Machine-learning estimates, not calculations

When Zn on In's site next to interstitial N in bixbyite In2O3 [Ia-3] is calculated with ML-predicted HSE06 hybrid DFT, the E_bind for neutral defects (isolated defects minus complex) is 2.3 eV.